Machine-learning estimates, not calculations

{"compound": "cubic Laves phase LuIr2(110) on a tetragonal TiAl3(112) substrate", "method": "ML-estimated r²SCAN+rVV10", "separation work [J m-2]": 4.36}
{"compound": "α-Al(111) on a rhombohedral Bi2Se3(0001) substrate", "method": "ML-estimated r²SCAN+rVV10", "remark": "this method failed a lab check: work of separation", "separation work [J m-2]": 0.5}
{"compound": "cubic Laves phase PrMg2(111) on an orthorhombic Cu3Sn(100) substrate", "method": "ML-estimated r²SCAN+rVV10", "separation work [J m-2]": 2.13}
{"compound": "C2/m TaSb2(20-1) on F-43m GaSb(110)", "method": "ML-estimated r²SCAN+rVV10", "remark": "this method failed a lab check: work of separation", "separation work [J m-2]": 0.71}
{"compound": "face-centered cubic Ni(110) on a MoSi2-type OsAl2(101) substrate", "method": "ML-estimated r²SCAN+rVV10", "remark": "this method failed a lab check: work of separation", "separation work [J m-2]": 3.86}
{"compound": "orthorhombic ScAlO3(110) on a β-TeO3(10-11) substrate", "method": "ML-estimated r²SCAN+rVV10", "separation work [J m-2]": 2.65}
{"compound": "full-Heusler Co2FeAl(111) on a rhombohedral RbDyO2(0001) substrate", "method": "ML-estimated r²SCAN+rVV10", "remark": "this method failed a lab check: work of separation", "separation work [J m-2]": 0.41}
{"compound": "rutile-type SiO2(110)/TiAl(101) interface", "method": "ML-estimated r²SCAN+rVV10", "remark": "this method failed a lab check: a work of adhesion's change between two substrates", "ideal work of separation (W_sep) [J m-2]": 1.39}
{"compound": "cubic V3Ge(110) on a cubic YMg(111) substrate", "method": "ML-estimated r²SCAN+rVV10", "separation work [J m-2]": 3.01}
{"compound": "trigonal BaZnO2(10-10) on a high-temperature BaGeO3(001) substrate", "method": "ML-estimated r²SCAN+rVV10", "separation work [J m-2]": 1.13}
{"compound": "Pm-3m TmIn3(111) on P63/mmc Ru(10-10)", "method": "ML-estimated r²SCAN+rVV10", "separation work [J m-2]": 3.6}
{"compound": "cubic La(100) on a CrSi2-type TaGe2(10-11) substrate", "method": "ML-estimated r²SCAN+rVV10", "separation work [J m-2]": 3.11}
{"compound": "pyrite CuS2(100) on a cubic perovskite KMgH3(110) substrate", "method": "ML-estimated r²SCAN+rVV10", "remark": "this method failed a lab check: work of separation", "separation work [J m-2]": 0.7}
{"compound": "cubic YZn(100) on a cubic pyrochlore Ca2Nb2O7(110) substrate", "method": "ML-estimated r²SCAN+rVV10", "remark": "this method failed a lab check: work of separation", "separation work [J m-2]": 1.63}
{"compound": "tetragonal CoPt(100) on a WC-type ZrTe(10-11) substrate", "method": "ML-estimated r²SCAN+rVV10", "separation work [J m-2]": 3.86}
{"compound": "P4/mbm Hf3Ge2(110) on Fm-3m NaBr(110)", "method": "ML-estimated r²SCAN+rVV10", "remark": "this method failed a lab check: work of separation", "separation work [J m-2]": 0.74}
{"compound": "β-Co(111) on a trigonal SrZn2As2(0001) substrate", "method": "ML-estimated r²SCAN+rVV10", "remark": "this method failed a lab check: work of separation", "separation work [J m-2]": 2.03}
{"compound": "Cmcm CrB(111) on P4/nmm BiOI(001)", "method": "ML-estimated r²SCAN+rVV10", "remark": "this method failed a lab check: work of separation", "separation work [J m-2]": 0.45}
{"compound": "hexagonal WS2(0001) on an orthorhombic CaTiO3(010) substrate", "method": "ML-estimated r²SCAN+rVV10", "separation work [J m-2]": 0.45}
{"compound": "hexagonal Co(10-11) on a wurtzite-stannite Cu2ZnSiS4(010) substrate", "method": "ML-estimated r²SCAN+rVV10", "remark": "this method failed a lab check: work of separation", "separation work [J m-2]": 1.5}
{"compound": "orthorhombic Ti9Se2(010) on a tetragonal ZrH2(101) substrate", "method": "ML-estimated r²SCAN+rVV10", "separation work [J m-2]": 2.07}
{"compound": "hexagonal TaB2(10-11) on a β-BeO2H2(001) substrate", "method": "ML-estimated r²SCAN+rVV10", "remark": "this method failed a lab check: work of separation", "separation work [J m-2]": 0.78}
{"compound": "anti-ThCr2Si2-type Gd2BiO2(001) on a Cu3Au-type VIr3(111) substrate", "method": "ML-estimated r²SCAN+rVV10", "separation work [J m-2]": 3.53}
{"compound": "cubic ZnTe(110) on a chalcopyrite MgGeAs2(001) substrate", "method": "ML-estimated r²SCAN+rVV10", "separation work [J m-2]": 0.71}
{"compound": "I-42d MgGeP2(001) on Fm-3m CaSe(100)", "method": "ML-estimated r²SCAN+rVV10", "separation work [J m-2]": 0.61}
{"compound": "cubic FeCo(110) on an orthorhombic ScAlN2(010) [wurtzite (10-10)] substrate", "method": "ML-estimated r²SCAN+rVV10", "remark": "this method failed a lab check: work of separation", "separation work [J m-2]": 2.06}
{"compound": "rhombohedral MgPdF6(0001) on a hexagonal BeO(11-20) substrate", "method": "ML-estimated r²SCAN+rVV10", "separation work [J m-2]": 0.47}
{"compound": "emplectite BiCuS2(001) on an orthorhombic FeSe2(101) substrate", "method": "ML-estimated r²SCAN+rVV10", "separation work [J m-2]": 0.47}
{"compound": "cubic antiperovskite Na3OCl(100) on a zircon-type HfSiO4(100) substrate", "method": "ML-estimated r²SCAN+rVV10", "separation work [J m-2]": 1.21}
{"compound": "cubic TmMg(100) on a tetragonal PdHg(101) substrate", "method": "ML-estimated r²SCAN+rVV10", "separation work [J m-2]": 2.94}
{"compound": "cubic YPt3(111) on an orthorhombic Ag3Sn(100) substrate", "method": "ML-estimated r²SCAN+rVV10", "separation work [J m-2]": 2.83}
{"compound": "monoclinic MnPS3(001) on an orthorhombic AlGaN2(110) [wurtzite (10-10)] substrate", "method": "ML-estimated r²SCAN+rVV10", "separation work [J m-2]": 0.58}